ML-r²SCAN+rVV10 gives a MgAl2Se4(0001) (R-3m)/BaAgSb(11-20) (P6_3/mmc) stack (remark: this method failed a lab check) a work of separation of 0.29 J/m². ML-r²SCAN+rVV10 predicts that a RbLaS2(0001) (R-3m)/BaF2(111) (Fm-3m) stack (remark: this method failed a lab check) has a work of separation of 0.23 J/m². ML-r²SCAN+rVV10 gives a ScF3(110) (Pm-3m)/AgAlS2(101) (I-42d) stack (remark: this method failed a lab check) a work of separation of 1.05 J/m². ML-r²SCAN+rVV10 predicts that a SnWO4(010) (Pnna)/BaSiO3(001) (P2_12_12_1) stack (remark: this method failed a lab check) has a work of separation of 0.58 J/m². ML-r²SCAN+rVV10 predicts that a ZnAs(010) (Pbca)/Ag2BaGeS4(100) (I-42m) stack (remark: this method failed a lab check) has a work of separation of 0.63 J/m². ML-r²SCAN+rVV10 predicts that an AlInP2(100) (P-4m2) [zincblende (110)]/Ga2AsP(001) (P-4m2) [zincblende (100)] stack (remark: this method failed a lab check) has a work of separation of 1.40 J/m². ML-r²SCAN+rVV10 predicts that a LiZnN(110) (F-43m)/SnTe(110) (Fm-3m) stack (remark: this method failed a lab check) has a work of separation of 0.88 J/m². ML-r²SCAN+rVV10 predicts that Fm-3m Rb2PtCl6(111) on P21/c GeS2(001) (remark: this method failed a lab check) has a work of separation of 0.20 J/m². ML-r²SCAN+rVV10 predicts that a Mn2Au(001) (I4/mmm)/Sr2Ru3O10(110) (C2/m) stack (remark: this method failed a lab check) has a work of separation of 4.76 J/m². ML-r²SCAN+rVV10 predicts that a SbI3(01-12) (R-3)/NaF(100) (Fm-3m) stack (remark: this method failed a lab check) has a work of separation of 0.15 J/m². ML-r²SCAN+rVV10 gives Pnma NaMgF3(010) on R-3m CdCl2(0001) (remark: this method failed a lab check) a work of separation of 0.25 J/m². ML-r²SCAN+rVV10 gives a BaF2(111) (Fm-3m)/PbI2(0001) (P6_3mc) stack (remark: this method failed a lab check) a work of separation of 0.20 J/m². ML-r²SCAN+rVV10 gives Fm-3m NaBr(100) on Pnma LaYO3(100) (remark: this method failed a lab check) a work of separation of 0.56 J/m². ML-r²SCAN+rVV10 predicts that a CuS2(100) (Pa-3)/Al2O3(01-12) (R-3c) stack, coincidence cell 2 (remark: this method failed a lab check) has a work of separation of 0.57 J/m². ML-r²SCAN+rVV10 predicts that a PdGe(011) (Pnma)/BiTaO4(010) (Pnna) stack (remark: this method failed a lab check) has a work of separation of 0.80 J/m². ML-r²SCAN+rVV10 gives Fm-3m GeTe(110) on I-4 Cu2ZnSnSe4(100) (remark: this method failed a lab check) a work of separation of 0.66 J/m².